compound & symmetry & method & estimated band gap E_g [eV] \\
\hline
Sn₂AlGaBa₃ & No. 44 & ML-HSE06 & 0.00 \\
Pb₃CaS₄ & No. 65 & ML-HSE06 & 1.08 \\